ML-r2SCAN with HSE06 band edges predicts that a Ti dopant on a Nb site in monoclinic yttrium orthoniobate in C2/c, no. 15 (remark: further charges may be stable) has a (+/0) CTL above the VBM of 0.85 eV.
ML-r²SCAN predicts that SnSi7 in P-43m has an orientation-averaged linear expansion coefficient α(300 K) of 3.6 ppm/°C.
ML-r2SCAN+rVV10 with HSE06 band edges predicts that the FeSe2(101)/Mg4Nb2O9(0001) heterojunction has a valence-band offset (film minus the substrate) of 0.92 eV.
ML-r2SCAN+rVV10 predicts that Tl2Nb3Br9 in C2/m has a predicted band gap of 0.97 eV.
ML-r2SCAN+rVV10 gives monolayer WSSe (S side down) on Cu3Au(111) a Wad (unrelaxed) of 0.72 J m⁻².
ML-r2SCAN+rVV10 gives P42/nmc ZrO2(100) on Pmn21 AgCu2PS4(010) (remark: this method failed a lab check) a work per unit area to separate the interface into two free surfaces of 0.78 J m⁻².
ML-r²SCAN gives K5YAc4Te10 in C2/m an optical dielectric constant calculated with r2SCAN of 5.28.
ML-HSE06 gives orthorhombic Na2Se·5H2O in Cmcm, no. 63 a predicted band gap of 4.29 eV.